Neural-network predictions

With ML-DFT-HSE06, we obtain for CaBi2Cl12 [P-1] a high-frequency relative permittivity of 3.3.

Calculations on CdGe₂MnO₆ [R3, No. 146] with ML-r2SCAN+U and HSE06 yield a high-frequency relative permittivity of 3.9.

Calculations on Ga₂O₁₂Sr₄TeTi [C2/m, No. 12] with ML-DFT-r2SCAN yield an optical dielectric constant calculated with r2SCAN of 4.4.

Calculations on barium orthogermanate [Fddd, No. 70] with ML-DFT-HSE06 yield a high-frequency relative permittivity of 3.1.

Calculations on Ba₂Ca₂CsH₅S₆Sr₄ [I4/mmm, No. 139] with ML-DFT-r2SCAN yield an optical dielectric constant calculated with r2SCAN of 4.1.

With ML-DFT-HSE06, we obtain for LiI [P63mc] a high-frequency relative permittivity of 3.0.

Calculations on LaAlSi2Se6 [R3c] with ML-DFT-r2SCAN yield an optical dielectric constant calculated with r2SCAN of 6.0.

Calculations on ISe₃V₃ [P3m1, No. 156] with ML-DFT-HSE06 yield a high-frequency relative permittivity of 9.

With ML-DFT-HSE06, we obtain for Sr5SnS6 [C2/m] a high-frequency relative permittivity of 5.0.

With ML-r2SCAN+U and HSE06, we obtain for AgLiNi(PO4)F [P21/c] a high-frequency relative permittivity of 3.0.

Calculations on O₈Sb₂SrTi [C2/m, No. 12] with ML-DFT-HSE06 yield a high-frequency relative permittivity of 3.6.

Calculations on ordered NdIn₀.₅Al₀.₅O₃ [P2₁/c, No. 14] with ML-DFT-HSE06 yield a high-frequency relative permittivity of 4.0.

Calculations on CaLaO₆TiW [Pc, No. 7] with ML-DFT-HSE06 yield a high-frequency relative permittivity of 6.8.

Calculations on AlLiRa₂S₄ [P2₁/m, No. 11] with ML-DFT-r2SCAN yield an optical dielectric constant calculated with r2SCAN of 4.5.

With ML-DFT-r2SCAN, we obtain for Cu₂GeO₄ [P2₁/c, No. 14] an optical dielectric constant calculated with r2SCAN of 4.7.

With ML-DFT-HSE06, we obtain for Bi2CuNbO6 [R3] a high-frequency relative permittivity of 5.9.

With ML-DFT-r2SCAN, we obtain for CdS₃Sn₂ [Pnma, No. 62] an optical dielectric constant calculated with r2SCAN of 10.

With ML-DFT-r2SCAN, we obtain for C₅H₃NO₃S [Pna2₁, No. 33] an optical dielectric constant calculated with r2SCAN of 3.2.

Calculations on CsP₃SnTh [Cmcm, No. 63] with ML-DFT-r2SCAN yield an optical dielectric constant calculated with r2SCAN of 8.0.

With ML-DFT-HSE06, we obtain for CoMgO₁₂V₄ [P1, No. 1] a high-frequency relative permittivity of 3.9.

With ML-DFT-HSE06, we obtain for AgY4O6F [C2] a high-frequency relative permittivity of 3.6.

Calculations on RbAg(NO3)2 [C2/m] with ML-DFT-HSE06 yield a high-frequency relative permittivity of 2.5.

With ML-DFT-r2SCAN, we obtain for Be7GeN6 [C222] an optical dielectric constant calculated with r2SCAN of 4.6.

Calculations on Ba₂PbS₆Sr₃ [C2/m, No. 12] with ML-r2SCAN and r2SCAN+rVV10 yield a high-frequency relative permittivity of 5.0.

Calculations on alpha-copper(II) iodate with ML-HSE06, on the structure from r2SCAN+U yield a high-frequency dielectric constant (HSE06) of 3.9.

With ML-DFT-HSE06, we obtain for MgRb₂Se₂ [Ibam, No. 72] a high-frequency relative permittivity of 3.5.

With ML-DFT-r2SCAN, we obtain for ordered LiBi₃Te₂.₅S₂.₅ [P3m1, No. 156] an optical dielectric constant calculated with r2SCAN of 14.

With ML-DFT-r2SCAN, we obtain for Cs₂GaMg₁₂O₁₆Sc [Pmmm, No. 47] an optical dielectric constant calculated with r2SCAN of 3.2.

Calculations on Cr₂Cs₂O₁₆SSe₃ [C2/c, No. 15] with ML-r2SCANh yield a high-frequency relative permittivity of 2.8.

With ML-DFT-r2SCAN, we obtain for Ag₄Cs₃FrI₈ [P4/mmm, No. 123] an optical dielectric constant calculated with r2SCAN of 3.8.

With ML-DFT-HSE06, we obtain for Mg7V2PtW14O56 [P-1] a high-frequency relative permittivity of 3.8.

Calculations on Cr₄GeO₁₈Ti₅ [P1, No. 1] with ML-HSE06, on the structure from r2SCAN+U yield a high-frequency relative permittivity of 5.3.